Formula; Space group; Method; Result
Ca2Po2Pt3N6; Pbcn, orthorhombic; ML-TASK; predicted band gap 1.00 eV
AgCd3Pd(PO4)3; C2/c, monoclinic; ML-r2SCAN+rVV10; hole mass 5.2 m_e